Machine-learning estimates, not calculations

monoclinic gallium(III) oxide, Ta replacing Ga paired with Li at an interstitial site / surrogate HSE06 hybrid DFT (remark: shallow levels aren't counted) / (+1/+2) CTL above the VBM: 3.38 eV
Cu2O (Pn-3m), K on Cu's site next to Sc on Cu's site / estimated HSE06 hybrid DFT (remark: shallow levels aren't counted) / (+1/+2) CTL above the VBM: 1.11 eV
rutile SnO2 (P42/mnm), F on O's site next to interstitial Co / ML-HSE06 hybrid DFT (remark: shallow levels aren't counted) / (+2/+3) CTL above the VBM: 1.6 eV
GaN (gallium nitride), La replacing Ga paired with Cl at an interstitial site / ML-estimated HSE06 hybrid DFT (remark: shallow levels aren't counted) / (−1/0) CTL above the VBM: 2.5 eV
ZnO (zinc oxide), N replacing O paired with N at an interstitial site / ML-estimated HSE06 hybrid DFT (remark: shallow levels aren't counted) / (+2/+3) CTL below the CBM: 2.29 eV
α-tin monoxide, H at an interstitial site paired with K at an interstitial site / ML-predicted HSE06 hybrid DFT / binding energy (> 0 is attractive) for neutral pair from neutral constituents: -0.05 eV
alpha-quartz SiO2 (P3221), P on Si's site next to Y on Si's site / ML-HSE06 hybrid DFT / binding energy (> 0 is attractive) for EF at the CBM: 0.35 eV
2H-MoS2 (P63/mmc), Ni on Mo's site next to Ta on Mo's site / ML-HSE06 hybrid DFT / binding energy (> 0 is attractive) for Ni(Mo)^-1 + Ta(Mo)^-1 → (Ni(Mo)–Ta(Mo))^-2: -0.4 eV
m-zirconium dioxide, Hf replacing Zr paired with W replacing Zr / estimated HSE06 hybrid DFT / binding energy (> 0 is attractive) for Hf(Zr)^0 + W(Zr)^0 → (Hf(Zr)–W(Zr))^0: 0.02 eV
CdTe (cadmium telluride), vacancy-mediated Sn diffusion on the Cd sublattice, doubly negative / surrogate HSE06 hybrid DFT / migration barrier: 1.65 eV
InP (F-43m), S migration by the vacancy mechanism, zinc-blende, on P's site, paired with a vacancy of P, charge -2 / ML-r2SCAN meta-GGA / migration barrier: 2.35 eV
Si (silicon), substitutional P paired with H at an interstitial site / estimated HSE06 hybrid DFT / binding energy (> 0 is attractive) for P(Si)^+1 + H(i)^+1 → (P(Si)–H(i))^+2: -0.48 eV
fluorite-type calcium fluoride (Fm-3m), Mo hopping between interstitial positions, singly positive / surrogate r2SCAN meta-GGA / migration barrier: 1.82 eV
ordered Hf0.5Zr0.5O2 (Pc), Cd replacing Zr paired with a vacancy on the Zr sublattice, an ordered alloy / estimated HSE06 hybrid DFT (remark: shallow levels aren't counted) / (−3/−2) CTL above the VBM: 1.96 eV
C-type yttria, C replacing O paired with Ta replacing Y / ML-predicted HSE06 hybrid DFT / binding energy (> 0 is attractive) for neutral pair from neutral constituents: 4.86 eV
h-boron nitride (P6_3/mmc), Sr replacing B paired with Y replacing B / ML-estimated HSE06 hybrid DFT / binding energy (> 0 is attractive) for Sr(B)^+1 + Y(B)^0 → (Sr(B)–Y(B))^+1: 1.92 eV
YF3 (Pnma), Pd migration by the interstitial mechanism, orthorhombic, charge +2 / surrogate HSE06 hybrid DFT / migration barrier: 1.81 eV
MgO (magnesium oxide), Ga replacing Mg paired with Cu at an interstitial site / surrogate HSE06 hybrid DFT (remark: shallow levels aren't counted) / (0/+2) CTL above the VBM: 4.93 eV
AlN (aluminum nitride), Fe replacing Al paired with P replacing N / ML-HSE06 hybrid DFT / binding energy (> 0 is attractive) for Fe(Al)^0 + P(N)^0 → (Fe(Al)–P(N))^0: 0.46 eV
HfO2 (Pca21), Ba on Hf's site next to W on Hf's site / estimated HSE06 hybrid DFT (remark: shallow levels aren't counted) / (−5/−3) CTL above the VBM: 5.41 eV
SiC (P63mc), Ti migration by the interstitial mechanism, 4H, charge +3 / ML-estimated HSE06 hybrid DFT / migration barrier: 2.65 eV
CuAu-I ordered In0.5Ga0.5As, Li replacing In paired with Zn replacing In, an ordered alloy / surrogate HSE06 hybrid DFT (remark: shallow levels aren't counted) / (−1/0) CTL above the VBM: 0.07 eV
bixbyite indium(III) oxide (Ia-3), Ni hopping between interstitial positions, net charge +4 / surrogate r2SCAN meta-GGA / migration barrier: 1.83 eV
rhombohedral LaAlO3 (R-3c), Cu on La's site next to N on O's site / surrogate HSE06 hybrid DFT (remark: shallow levels aren't counted) / (+1/+2) CTL below the CBM: 3.9 eV
β-silicon nitride (P6_3/m), vacancy-mediated C diffusion on the N sublattice, net charge 0 / ML-estimated HSE06 hybrid DFT / migration barrier: 5.08 eV
wurtzite BeO (P63mc), Cl on O's site next to P on O's site / estimated HSE06 hybrid DFT / binding energy (> 0 is attractive) for EF at the VBM: -1.56 eV
zincblende Si0.5Ge0.5, K replacing Ge paired with Li at an interstitial site, an ordered alloy / surrogate HSE06 hybrid DFT / binding energy (> 0 is attractive) for K(Ge)^0 + Li(i)^+1 → (K(Ge)–Li(i))^+1: 0.62 eV
bixbyite scandia (Ia-3), Ta hopping between interstitial positions, triply positive / ML-estimated r2SCAN meta-GGA / migration barrier: 2.4 eV
sapphire (aluminum oxide), K replacing Al paired with Si replacing Al / ML-HSE06 hybrid DFT / binding energy (> 0 is attractive) for K(Al)^0 + Si(Al)^+1 → (K(Al)–Si(Al))^+1: 0.68 eV
GaAs (gallium arsenide), Cl replacing As paired with O replacing As / ML-predicted HSE06 hybrid DFT (remark: shallow levels aren't counted) / (−1/0) CTL above the VBM: 1.31 eV
2H-tungsten disulfide, C replacing W paired with K at an interstitial site / ML-predicted HSE06 hybrid DFT (remark: shallow levels aren't counted) / (−1/0) CTL above the VBM: 0.49 eV
Ge (germanium), substitutional Bi paired with Cl at an interstitial site / ML-HSE06 hybrid DFT (remark: shallow levels aren't counted) / (+1/+2) CTL above the VBM: 0.33 eV